Approximate values from a learned model for real and hypothetical materials

| crystal | theory | remark | conduction-edge offset (barrier for electrons) [eV] |
|---|---|---|---|
| a-Hf₂P₂O₇/Si gate stack | ML-r2SCAN with hybrid band edges | a learned potential made the glass; this method failed a lab check | 2.5 |